CaAg6O4 (Pnna, no. 52) | ML-r2SCAN | shear modulus: 12.6 GPa
Nb3Co2Zn3 (P4/mmm, no. 123) | ML-r2SCAN | shear modulus: 56 GPa
Cu2O(SeO3) (C2/m, no. 12) | ML-r2SCAN+U | shear modulus: 23.7 GPa
CoGaAl (F-43m, no. 216) | ML-r2SCAN | shear modulus: 42.7 GPa
PbCr2TeO8 (Cmmm) | ML-r2SCAN+U | shear modulus: 96 GPa
Ag2Mn3Fe (P63/mmc, no. 194) | ML-r2SCAN | shear modulus: 43.9 GPa
Ba4AlSbPd2 (I-42m, no. 121) | ML-r2SCAN+rVV10 | shear modulus: 11.9 GPa
Ta3Nb3O2 (P-62m, no. 189) | ML-r2SCAN | shear modulus: 91 GPa